Predictions of a model fitted to DFT for real and hypothetical materials:

ML-r2SCAN+rVV10 run on amorphous Ti49Y26P25 oxynitride with 10% N (remark: a learned potential made the glass) finished: energy of formation = -3.13 eV per atom
ML-r2SCAN+rVV10 run on amorphous Zn0.55H0.34O0.11 (mass density 1.941 g cm⁻³) (remark: a learned potential made the glass) finished: energy of formation = -0.24 eV per atom
ML-r2SCAN+rVV10 run on amorphous La69Si19Lu12 oxide (remark: a learned potential made the glass) finished: energy of formation = -3.62 eV per atom
ML-r2SCAN+rVV10 run on amorphous zirconium hafnium oxynitride (Zr0.93Hf0.07O1.333N0.444) (remark: a learned potential made the glass) finished: energy of formation = -3.13 eV per atom
ML-r2SCAN+rVV10 run on amorphous Mg41Te25Al21Zr13 oxynitride with 50% N (remark: a learned potential made the glass) finished: energy of formation = -1.81 eV per atom
ML-r2SCAN+rVV10 run on amorphous Al0.74Ti0.22Ta0.04Ox (remark: a learned potential made the glass) finished: energy of formation = -3.24 eV per atom
ML-r2SCAN+rVV10 run on amorphous Sn0.49Zn0.27Si0.24Ox (remark: a learned potential made the glass) finished: energy of formation = -2.00 eV per atom
ML-r2SCAN+rVV10 run on amorphous Hf62Fe23Al15 oxide (remark: a learned potential made the glass) finished: energy of formation = -3.35 eV per atom
ML-r2SCAN run on amorphous Fe0.8P0.14Ge0.06 (remark: a learned potential made the glass) finished: energy of formation = -0.05 eV per atom
ML-r2SCAN+rVV10 run on amorphous Sr44Si29Ca23B4 oxide (remark: a learned potential made the glass) finished: energy of formation = -3.21 eV per atom
ML-r2SCAN+rVV10 run on amorphous calcium aluminum hafnium tantalum oxynitride (Ca0.6Al0.27Hf0.09Ta0.04O0.669N0.41) (remark: a learned potential made the glass) finished: energy of formation = -2.46 eV per atom
ML-r2SCAN+rVV10 run on amorphous Sn80Ge12P8 oxide (remark: a learned potential made the glass) finished: energy of formation = -1.76 eV per atom
ML-r2SCAN run on amorphous Fe53Co25B18Si4 (remark: a learned potential made the glass) finished: energy of formation = 0.00 eV per atom
ML-r2SCAN+rVV10 run on amorphous Hf0.43Al0.3Sc0.15Y0.12Ox (remark: a learned potential made the glass) finished: energy of formation = -3.63 eV per atom
ML-r2SCAN+rVV10 run on amorphous Te0.51Sn0.39S0.1 (remark: a learned potential made the glass) finished: energy of formation = -0.12 eV per atom
ML-r2SCAN+rVV10 run on amorphous In0.52Si0.48 (remark: a learned potential made the glass) finished: energy of formation = 0.16 eV per atom
ML-r2SCAN+rVV10 run on amorphous Si0.61La0.27Al0.12Ox (remark: a learned potential made the glass) finished: energy of formation = -3.24 eV per atom
ML-r2SCAN run on amorphous Cu24Zr43Ni15P18 (remark: a learned potential made the glass) finished: energy of formation = -0.57 eV per atom
ML-r2SCAN+rVV10 run on amorphous Si0.49Y0.22B0.16Ge0.13Ox (remark: a learned potential made the glass) finished: energy of formation = -2.91 eV per atom
ML-r2SCAN+rVV10 run on amorphous Ta0.67Ti0.25Sc0.08Ox (remark: a learned potential made the glass) finished: energy of formation = -3.14 eV per atom
ML-r2SCAN+rVV10 run on amorphous indium tin oxide (Sn/(In+Sn) = 0.38) (remark: a learned potential made the glass) finished: energy of formation = -1.77 eV per atom
ML-r2SCAN+rVV10 run on amorphous In30Te28Se42 (remark: a learned potential made the glass) finished: energy of formation = -0.36 eV per atom
ML-r2SCAN+rVV10 run on amorphous Ge0.74Bi0.26 (remark: a learned potential made the glass) finished: energy of formation = 0.19 eV per atom
ML-r2SCAN run on amorphous Fe0.75B0.14Ta0.11 (remark: a learned potential made the glass) finished: energy of formation = 0.07 eV per atom